Read every value below as a machine-learned estimate of what the stated method would give, not as a calculation or measurement. Some random noise has been added.

Surrogate r2SCAN interface segregation energy for a single N atom replacing Si at the interface of Hf₅Si₃ on SiGe(110) (remark: an idealized interface): -4.4 eV.
If you need the bulk-to-interface transfer energy (dopant energy at the best interface site minus that in the semiconductor) for a substitutional Se atom where HfNi₂Si₂ (relaxed from COD 1539240) meets Si(001) (remark: an idealized interface), surrogate r2SCAN gives -1.93 eV.
Our surrogate r2SCAN estimate of the segregation energy per atom (most stable interface position minus a position inside the semiconductor) for Sb occupying one Si site in the interfacial region of Cr/SiGe(001) (remark: an idealized interface) is about -0.5 eV.
The interface segregation energy (lowest-energy interface site minus semiconductor bulk site) that surrogate r2SCAN assigns to the a-Al₀.₆Hf₀.₄O₁.₇/SiGe(001) interface with a single Be atom replacing Si (remark: an idealized interface; a learned potential made the glass) is about 0.3 eV.
In this work, the segregation energy per dopant atom for C occupying one Ge site at the buried interface of WSi₂ (MoSi2 type)-covered Ge(001) (remark: an idealized interface) at the surrogate r2SCAN level is -1.3 eV.
For reference, the surrogate r2SCAN energy of segregation (dopant at the optimal interface site minus dopant in the semiconductor) for interstitial Na at an interface site in the Mo₃P (relaxed from COD 4333614)/Si(111) stack (remark: an idealized interface) is -0.7 eV.
Within the surrogate r2SCAN approximation, the interfacial segregation energy (energy at the preferred interface site, taking the semiconductor interior as zero) for Te at a site normally held by Si where VGe₂ meets Si(111) (remark: an idealized interface) takes the value about -2.0 eV.
At the surrogate r2SCAN level, the energy of segregation (dopant at the optimal interface site minus dopant in the semiconductor) for an interface between PtGe and Si(111) containing Ni at an interstitial site (remark: an idealized interface) is -1.0 eV.
We consider substitutional N in the interfacial region of Pt/Ge(001) (remark: an idealized interface), for which the surrogate r2SCAN best-site segregation energy is -1.6 eV.
When Sn at a site normally held by Si at the boundary between SiGe(001) and a film of a-La₀.₆Sc₀.₄O₁.₅ (remark: an idealized interface; a learned potential made the glass) is treated with surrogate r2SCAN, the best-site segregation energy (interface minus semiconductor interior) is -0.14 eV.
Note that the surrogate r2SCAN segregation energy (best interface site versus semiconductor bulk, negative values favour pile-up) for a single Te atom replacing Si placed at the a-Ti₀.₈Si₀.₂O₂-on-SiGe(001) interface (remark: an idealized interface; a learned potential made the glass) is -1.0 eV.
For the bulk-to-interface transfer energy (dopant energy at the best interface site minus that in the semiconductor) for Re on Si(111) with interstitial Mo at the interface (remark: an idealized interface), the surrogate r2SCAN value is -2.4 eV.
If you need the segregation energy per dopant atom for an interface between a-Zn₀.₇Zr₀.₃O₁.₃ and Si(001) containing one Pd atom in an interstitial position (remark: an idealized interface; a learned potential made the glass), surrogate r2SCAN gives -1.0 eV.
At the surrogate r2SCAN level, the interfacial dopant segregation energy for substitutional S on the Si site at the interface between YGe and SiGe(001) (remark: an idealized interface) is -2.9 eV.
Here the interfacial dopant segregation energy for a substitutional Zn atom in the interfacial region of a-SiO₂/Si(001) (remark: an idealized interface; a learned potential made the glass) is given by surrogate r2SCAN as -0.2 eV.
